Approximate values from a learned model for possibly hypothetical materials

| Crystal | Functional | Spacing [Å] |
|---|---|---|
| Li(110)/corundum-type Al2O3(0001) interface | ML-r²SCAN+rVV10 | 1.40 |
| Tl(0001)/TaSi2(10−11) interface | ML-r²SCAN+rVV10 | 1.97 |
| Ni(001)/Sr-terminated SrVO3(001) interface | ML-r²SCAN+rVV10 | 2.52 |
| Rh(111) on Nb2C(0001) (anti-CdI2 structure) | ML-r²SCAN+rVV10 | 2.23 |
| W(110) on TaN-ended Ta2N(10−11) (ε-Fe2N structure) | ML-r²SCAN+rVV10 | 1.79 |
| Ce(001)/BaSO4(001) interface | ML-r²SCAN+rVV10 | 2.33 |
| Tl(0001)/YOF(0001) interface | ML-r²SCAN+rVV10 | 2.99 |
| Ni(001) on Ti-ended Ti5Si3(10−11) (Mn5Si3 structure) | ML-r²SCAN+rVV10 | 1.27 |
| Ni(001)/NiSi2(110) interface | ML-r²SCAN+rVV10 | 1.71 |
| Sc(0001)/Al-terminated AlB2(10−14) interface | ML-r²SCAN+rVV10 | 1.66 |
| Ti(0001)/NiGe(210) interface | ML-r²SCAN+rVV10 | 1.71 |
| W(110)/MoSi-terminated Mo3Si(001) interface | ML-r²SCAN+rVV10 | 2.01 |
| Ru(0001) on YF3(010) (β-YF3 structure) | ML-r²SCAN+rVV10 | 2.33 |
| In(101)/Li2CO3(001) interface | ML-r²SCAN+rVV10 | 3.02 |
| Cd(0001)/Ta-terminated TaB2(0001) interface | ML-r²SCAN+rVV10 | 2.43 |
| Sb(0001)/tetragonal zirconia-type ZrO2(101) interface | ML-r²SCAN+rVV10 | 2.69 |
| Tl(0001)/ZrSi(210) interface | ML-r²SCAN+rVV10 | 2.35 |
| Re(0001)/Sc-terminated ScB2(11−21) interface | ML-r²SCAN+rVV10 | 1.88 |
| W(110)/Sr2TiO4(001) interface | ML-r²SCAN+rVV10 | 2.33 |
| Co(0001)/Ca-terminated CaSnO3(010) interface | ML-r²SCAN+rVV10 | 2.37 |
| Pt(111)/ZrN(110) interface | ML-r²SCAN+rVV10 | 2.20 |
| Cd(0001)/Zr-terminated ZrB2(0001) interface | ML-r²SCAN+rVV10 | 2.57 |
| Rh(111)/MgGa2O4(001) interface | ML-r²SCAN+rVV10 | 2.27 |
| Pd(001)/Zr-terminated ZrB2(0001) interface | ML-r²SCAN+rVV10 | 2.22 |